# Values estimated by a neural network for real and hypothetical materials

At the ML-r²SCAN+rVV10 level, C9H14AgBr3O5 (P-1) shows a shear modulus of elasticity of 6.2 GPa.
According to ML-r²SCAN+rVV10 with HSE06 band edges, Pb(001) on MgWO4(−111) (wolframite structure) has an Ec − EF at the interface of 0.42 eV.
At the ML-HSE06 + SOC level, the AlAs₁₋ₓPₓ (x = 0.375)/AlSb heterojunction on a (001) InAs substrate (remark: this method failed a lab check) shows a conduction-band offset (AlSb minus AlAs₀.₆₂₅P₀.₃₇₅) of 0.80 eV.
At the ML-r²SCAN+rVV10 level, Na₂HfGeO₅ (No. 63) shows a predicted bandgap of 4.18 eV.
According to ML-r²SCAN+rVV10, the (0001) facet of SrMn₆Al₂ (No. 166) has a workfunction of 2.58 eV.
At the ML-r2SCAN level, Li₂HgGaGeSb (No. 156) shows an enthalpy of formation of -0.29 eV per atom.
According to ML-r²SCAN+rVV10, ordered ZnS₀.₂₅Se₀.₇₅ (No. 25) has an isotopically pure average lattice thermal conductivity at 300 K (r2SCAN, BTE) of 16.5 W/m-K.
According to ML-r²SCAN with hybrid band edges, after melting in r²SCAN, a-Al₀.₇Sn₀.₃O₁.₂N₀.₃/InGaAs₂ (remark: this method failed a lab check) has a conduction band discontinuity (Al₀.₇Sn₀.₃O₁.₂N₀.₃ minus InGaAs₂) of 1.12 eV.
According to ML-r²SCAN+rVV10 with HSE06 band edges, Cu₂HgGeS₄ (001) [I-42m] deposited on Al₂O₃ (0001) [R-3c], fit 2 has a valence-band offset (Cu₂HgGeS₄ minus Al₂O₃) of 1.68 eV.
At the ML-r2SCAN level, the (010) facet of Fe₂O₃ (No. 63) shows a surface energy σ of 0.81 J/m².
At the ML-r2SCAN level, one strontium and one hafnium atom with their lattice sites swapped in Sr₈HfS₈ (No. 225) (charge: 0) shows a formation energy of a close antisite pair of 0.71 eV.
According to an ML model of the study of adsorption in HSE06+D4 (starting from r²SCAN's structures), the (110) facet of LaScGa₂O₅ (No. 216) has an adsorption energy of hydrogen from HSE06 with the D4 dispersion correction of -0.36 eV.